Estimates for ideal, clean interfaces

Pm-3m NdHg(111) on P-3m1 SrZn2P2(0001)
functional: estimated r2SCAN+rVV10
remark: this method failed a lab check: work of separation
W_sep: 1.59 J/m²

Au (100) on top of K2S3 (010)
functional: estimated r2SCAN+rVV10
remark: this method failed a lab check: work of separation
W_sep: 0.76 J/m²

NbSe2 (0001) on top of In (101)
functional: estimated r2SCAN+rVV10
W_sep: 0.93 J/m²

P63/mmc Cr2AlC(0001) on P4/mbm V3B2(100)
functional: estimated r2SCAN+rVV10
W_sep: 5.42 J/m²

Ti2GaN (0001) on top of ZrS2 (0001)
functional: estimated r2SCAN+rVV10
remark: this method failed a lab check: work of separation
W_sep: 2.68 J/m²

Pd3Sn (111) on top of MgB9N (0001)
functional: estimated r2SCAN+rVV10
remark: this method failed a lab check: work of separation
W_sep: 3.48 J/m²

Al (100) on top of KF (100)
functional: estimated r2SCAN+rVV10
remark: this method failed a lab check: work of separation
W_sep: 0.35 J/m²

WC-ended W2C (110) (ζ-Fe2N structure) covered by Ag (001)
functional: estimated r2SCAN+rVV10
remark: this method has passed no lab check, and failed one on pairs that react
W_sep: 2.37 J/m²

Pm-3m ThTe(110) on R-3m KLaO2(10-14)
functional: estimated r2SCAN+rVV10
remark: this method failed a lab check: work of separation
W_sep: 0.96 J/m²

Ni(001) on SnO(001) (litharge structure)
functional: estimated r2SCAN+rVV10
remark: this method failed a lab check: a work of adhesion's change between two substrates
W_sep: 2.07 J/m²

AlB2 (0001) on top of TaN (10-11) [P-6m2]
functional: estimated r2SCAN+rVV10
W_sep: 4.49 J/m²

CaMoO4 (112) (scheelite structure) covered by Ca (001)
functional: estimated r2SCAN+rVV10
remark: this method failed a lab check: a work of adhesion's change between two substrates
W_sep: 1.59 J/m²

KMgH3 (100) on top of tetragonal PbTiO3 (100)
functional: estimated r2SCAN+rVV10
W_sep: 0.95 J/m²

AlB2 (0001) on top of Ti2N (110)
functional: estimated r2SCAN+rVV10
W_sep: 4.82 J/m²

FeCo (110) on top of TaN (10-11) [P-6m2]
functional: estimated r2SCAN+rVV10
W_sep: 4.42 J/m²

YCo5 (0001) on top of KCl (110)
functional: estimated r2SCAN+rVV10
remark: this method failed a lab check: work of separation
W_sep: 0.64 J/m²

Hf3AlN (021) on top of NiGe (011)
functional: estimated r2SCAN+rVV10
W_sep: 3.65 J/m²

MoB (001) on top of Ta (100)
functional: estimated r2SCAN+rVV10
W_sep: 5.11 J/m²

MoP (0001) on top of Cu (100)
functional: estimated r2SCAN+rVV10
W_sep: 3.96 J/m²

Pm-3m YbHg(110) on F-43m ZnS(110)
functional: estimated r2SCAN+rVV10
remark: this method failed a lab check: work of separation
W_sep: 1.53 J/m²

P63/mmc Re(0001) on I4/mcm Ni2B(101)
functional: estimated r2SCAN+rVV10
W_sep: 5.15 J/m²

In (001) on top of LiGa (100)
functional: estimated r2SCAN+rVV10
W_sep: 1.22 J/m²

I4/mmm MoSi2(110) on P63/mmc TaS2(0001)
functional: estimated r2SCAN+rVV10
W_sep: 1.4 J/m²

P63/mmc Nb2GaC(0001) on P6/mmm YGa2(0001)
functional: estimated r2SCAN+rVV10
W_sep: 3.7 J/m²

tetragonal GeO2 (110) on top of BaSiO3 (001)
functional: estimated r2SCAN+rVV10
W_sep: 0.74 J/m²

YPt3 (100) on top of InGaAs2 (100) [zincblende (110)]
functional: estimated r2SCAN+rVV10
remark: this method failed a lab check: work of separation
W_sep: 2.64 J/m²

P63/mmc Zn(0001) on R-3m HgIn(10-14)
functional: estimated r2SCAN+rVV10
W_sep: 1.08 J/m²

PtSb (10-10) on top of Co2MnGe (110)
functional: estimated r2SCAN+rVV10
W_sep: 2.47 J/m²

C2/m TaSb2(001) on P21/m Pt6Si5(001)
functional: estimated r2SCAN+rVV10
W_sep: 3.13 J/m²

HoRh (100) on top of triclinic HfZrO4 (101) [baddeleyite (-101)]
functional: estimated r2SCAN+rVV10
remark: this method failed a lab check: work of separation
W_sep: 2.19 J/m²

Sn-ended SrSnO3 (010) (orthorhombic perovskite structure) covered by K (110)
functional: estimated r2SCAN+rVV10
remark: this method failed a lab check: a work of adhesion's change between two substrates
W_sep: 1.56 J/m²

RuSb2 (101) on top of Ba3In2O6 (001)
functional: estimated r2SCAN+rVV10
W_sep: 0.86 J/m²